Surrogate-model predictions

## monoclinic HfO2, Cu_i-Na_i pair
surrogate HSE06 results
remark: shallow levels aren't counted
distance of the -1/-2 level below the conduction band: 0.02 eV